Predictions of a model fitted to DFT.

We ran ML-r2SCAN+rVV10 on ordered Zn2Al1.5Ga1.5As3Se2 (P64, hexagonal) and found that its heat of formation is -0.62 eV per atom.